ML estimates

We ran ML-r2SCAN on the point defect Va_Nb^{0} in Ca6Nb4MoO19 (P-3c1) (Nb-rich) and found that its formation energy E_f is 13.89 eV. When the point defect Va_Se^{0} in Ba8Hf4HgSe10 (R-3m) (Se-rich) is calculated with ML-r²SCAN+rVV10, the formation energy E_f is 4.90 eV. When a neutral N vacancy in La3N4H3 (Fm-3m) (N-rich) is calculated with ML-r2SCAN, the formation energy E_f is 0.73 eV. When the point defect Va_O^{0} in SrLaScO4 (Cmc2_1) (O-rich) is calculated with ML-r2SCAN, the formation energy E_f is 6.79 eV. We ran ML-r²SCAN+U on the point defect Va_O^{0} in Li24CoNb7O28 (P1) (O-rich) and found that its formation energy E_f is 6.03 eV. When the point defect Va_Y^{0} in YZn2Ga (Fm-3m) (Y-rich) is calculated with ML-r2SCAN, the formation energy E_f is 1.46 eV. We ran ML-r2SCAN on the point defect Va_Si^{0} in TmAlSi (Cmcm) (Si-rich) and found that its formation energy E_f is 2.06 eV. We ran ML-r2SCAN on the point defect Va_Ir^{0} in CoIr2 (Immm) (Ir-rich) and found that its formation energy E_f is 1.84 eV. When a neutral V vacancy in V (P-421m) (V-rich) is calculated with ML-r2SCAN, the formation energy E_f is 2.79 eV. When the point defect Va_C^{0} in TaNbInC (P6_3/mmc) (C-rich) is calculated with ML-r2SCAN, the formation energy E_f is 2.29 eV. We ran ML-r²SCAN+rVV10 on the point defect Va_Sc^{0} in Sc4SSe3 (I4/mmm) (Sc-rich) and found that its formation energy E_f is 0.29 eV. When the point defect Va_O^{0} in Gd8V18HgPtO38 (Amm2) (O-rich) is calculated with ML-r2SCAN, the formation energy E_f is 4.95 eV.